LaCaSr$_{2}$S$_{4}$ [P2/m] by ML-DFT-r2SCAN -> dip reflectance 5.0 %
Zr2N2Te [P-3m1] by ML-r²SCAN+rVV10 -> dip reflectance 29.0 %
Sc$_{3}$Ge$_{4}$Zn$_{2}$ [C2/m] by ML-DFT-r2SCAN -> dip reflectance 49.8 %
Ir$_{4}$Sn$_{2}$Cu$_{3}$Ga$_{2}$Zr$_{4}$Ca [R3m] by ML-DFT-r2SCAN -> dip reflectance 43.5 %
Pt$_{5}$Zn$_{3}$Nb$_{3}$U [P3m1] by ML-DFT-r2SCAN -> dip reflectance 51.1 %
Y2Ag2Sn [P4/mbm] by ML-DFT-r2SCAN -> dip reflectance 49.4 %
LaGaSi [P-6m2] by ML-DFT-r2SCAN -> dip reflectance 40.8 %
LaHf6Zr2Sb11 [Imm2] by ML-DFT-r2SCAN -> dip reflectance 43.9 %
LiY$_{2}$CuGe$_{3}$Pd$_{2}$ [Pmmm] by ML-DFT-r2SCAN -> dip reflectance 40.9 %
Ta$_{2}$ZnBa$_{2}$ [Immm] by ML-DFT-r2SCAN -> dip reflectance 43.7 %
NiMnBa$_{2}$As$_{2}$ [Imm2] by ML-DFT-r2SCAN -> dip reflectance 31.6 %
CaYNi4Sn2 [P-6m2] by ML-DFT-r2SCAN -> dip reflectance 37.9 %
AuPdCaP [P4/nmm] by ML-DFT-r2SCAN -> dip reflectance 35.1 %
ZrZn2 [Fd-3m] by ML-DFT-r2SCAN -> dip reflectance 40.2 %
Au$_{2}$MoMn$_{6}$Ti$_{8}$ [Immm] by ML-DFT-r2SCAN -> dip reflectance 48.6 %
AuNb [Cmcm] by ML-DFT-r2SCAN -> dip reflectance 51.4 %